Properties predicted by machine learning for real and hypothetical materials (not first-principles results).

CePd₂P₂ in I4/mmm | ML-r²SCAN | volume-normalized absorption cross section of a small nanosphere in water (400–700 nm): 16 μm²/μm³
RbGa2Al5O2N6 in Cmm2 | ML-r²SCAN+U | estimated volume deformation potential of the minimum direct band gap: -7.0 eV
tetragonal RuCu$_{3}$Zn$_{4}$ in P4/mmm, No. 123 | ML-r²SCAN | mass-specific isochoric heat capacity at 298 K: 0.34 kJ/(kg K)
orthorhombic SrNi$_{2}$Zn$_{3}$ in Cmcm, No. 63 | ML-r²SCAN | negative of the ratio of the real to the imaginary part of the permittivity at 633 nm: 0.5
monoclinic ScCo$_{2}$Ga$_{2}$ in P2/m, No. 10 | ML-r²SCAN | reflectivity at the dip wavelength: 45 %
tetragonal Y$_{3}$Pt$_{2}$Au in P4/mmm, No. 123 | ML-r²SCAN | lowest plasma frequency ω$_{p}$: 5.3 eV
rhombohedral Ca$_{4}$MgPt$_{2}$Ni in R3m, No. 160 | ML-r²SCAN | unsigned degree of spin polarisation at E$_{F}$: 5 %
orthorhombic BaSrAl$_{20}$Ga$_{2}$Pd$_{2}$ in Cmme, No. 67 | ML-r²SCAN | visible light transmission (VLT) through a 10 nm film: 13 %